A fitted model's guesses for known or invented materials (not calculations)

We ran ML-r2SCAN on Pd and Pt on each other's sites in tetragonal Y$_2$PdPt$_3$Ga$_4$ intermetallic in #115 (charge: 0) and found that its total energy change on exchanging the positions of two nearby atoms is -0.02 eV. When monoclinic Ba$_2$HO$_6$Tc in #8 is calculated with ML-HSE06, the estimated band gap E$_g$ is 3.37 eV. When orthorhombic F$_2$H$_{11}$O$_4$S in #62 is calculated with ML-HSE06, the estimated band gap E$_g$ is 6.50 eV. We ran ML-r²SCAN+rVV10 and HSE06 on Tl2CaPaTe4 in P2/m and found that its electronic part of the relative permittivity (ε$_{el}$) is 8.1. We ran ML-r2SCAN on NiPd6Au5 in Immm and found that its estimated band gap E$_g$ is 0.00 eV. We ran ML-r²SCAN+U+rVV10 and HSE06 on trigonal sodium indium uranium chloride (NaInUCl$_6$) in #163 and found that its static ε$_r$ is 9.8. We ran ML-r²SCAN+rVV10 on Al$_{30.2}$B$_{11.8}$Si$_{1.8}$O$_{35.4}$N$_{20.8}$ glass (remark: a learned potential made the glass) and found that its E$_{form}$ is -2.30 eV per atom. When Pb26BeS27 in Imm2 is calculated with ML-r²SCAN+rVV10, the shear modulus is 24.9 GPa.